Machine-learning estimates, not calculations

ML-HSE06 run on orthorhombic Si2N2O, nearest-neighbor pair of an extra, interstitial fluorine atom and tellurium replacing a nitrogen atom finished: binding energy (positive if they attract) (Fermi level at the conduction band's bottom) = 0.8 eV
ML-HSE06 run on wurtzite AlN (space group P63mc), As_N-In_Al complex finished: pair binding energy (As_N(0) + In_Al(0) → As_N–In_Al(0)) = -0.07 eV
ML-predicted HSE06 run on monoclinic ZrO2, Be-on-Zr substitution and the As-on-O substitution side by side finished: binding energy (Fermi level at the host's own trapped hole's level) = 2.85 eV
ML-HSE06 run on polar orthorhombic HfO2, nearest-neighbor pair of an extra, interstitial O atom and a Lu atom occupying a Hf site finished: Fermi-level-dependent binding energy at the host's own trapped hole's level = 0.53 eV
ML-predicted HSE06 run on zinc-blende SiGe (space group F-43m), complex of an Al_Si substitution and a B_Si substitution, an ordered alloy finished: energy lowering upon pairing, Al_Si(-1) + B_Si(-1) → Al_Si–B_Si(-2) = -0.28 eV
estimated HSE06 run on 4H-SiC (space group P63mc), Li_i interstitial beside oxygen on the silicon site finished: reaction energy gain for O_Si(-2) + Li_i(+1) → O_Si–Li_i(-1) = 3.12 eV
ML-estimated HSE06 run on wurtzite GaN (space group P63mc), complex of hafnium in place of one gallium atom and manganese in place of one gallium atom finished: pair binding energy (Hf_Ga(+1) + Mn_Ga(+1) → Hf_Ga–Mn_Ga(+2)) = -0.23 eV
estimated HSE06 run on 2H-MoS2 (space group P63/mmc), complex of Re at a Mo site and an extra, interstitial F atom finished: E_B (neutral) = 1.35 eV
surrogate HSE06 run on wurtzite BeO, complex of one Zn atom in place of a host Be atom and Sc occupying one Be site at nearest-neighbour separation finished: binding energy of the complex formed via Sc_Be(-1) + Zn_Be(0) → Sc_Be–Zn_Be(-1) = 1.26 eV
estimated HSE run on β-gallium(III) oxide (space group C2/m, #12), zinc-on-gallium substitution neighboring interstitial vanadium finished: pairing energy (isolated defects minus complex) for (Zn_{Ga}–vanadiumᵢ)⁰ from Zn_{Ga}¹⁻ + vanadiumᵢ¹⁺ = 0.73 eV
estimated HSE06 run on quartz-type GeO2, Al_Ge substitutional defect with one Si atom in place of a host Ge atom as its nearest neighbour finished: binding energy (positive if they attract) (Fermi level at the host's own trapped hole's level) = 0.24 eV
surrogate HSE06 run on wurtzite ZnO, complex of the S_O substitutional defect and an interstitial Fe atom at nearest-neighbour separation finished: Fermi-level-dependent binding energy at mid-gap = 0.15 eV
ML-predicted HSE06 run on Hf0.5Zr0.5O2 in hafnia's polar orthorhombic form, with Hf and Zr in alternate (001) planes, complex of one Ca atom in place of a host Zr atom and La substituting for Hf at nearest-neighbour separation finished: pair binding energy (Ca_Zr(-2) + La_Hf(-1) → Ca_Zr–La_Hf(-3)) = -0.21 eV
estimated HSE06 run on α-quartz SiO2, Ga at an O site paired with Sn at a Si site finished: binding energy of the +2 complex = 2.12 eV
surrogate HSE06 run on diamond cubic Si (space group Fd-3m), Ag_Si-Sb_Si complex finished: charge-conserving binding energy for Ag_Si(-1) + Sb_Si(+1) → Ag_Si–Sb_Si(0) = 0.76 eV
ML-HSE06 run on cuprite Cu2O, Fe on Cu's site next to Na on Cu's site finished: energy released by the reaction Fe_Cu(0) + Na_Cu(0) → Fe_Cu–Na_Cu(0) = 0.15 eV